1. Au1 Zn8 in I4/mmm: ML-r2SCAN absorption of a small sphere in water (700 to 1350 nm) 0.657 μm²/μm³
2. C1 La2 Sn1 Y1 in P4/mmm: ML-r2SCAN absorption of a small sphere in water (700 to 1350 nm) 5.96 μm²/μm³
3. Ca1 Ga3 Pd2 in P6/mmm: ML-r2SCAN absorption of a small sphere in water (700 to 1350 nm) 4.36 μm²/μm³
4. Ca4 Pd6 Sc10 Si2 Sn3 in R-3m: ML-r2SCAN absorption of a small sphere in water (700 to 1350 nm) 6.13 μm²/μm³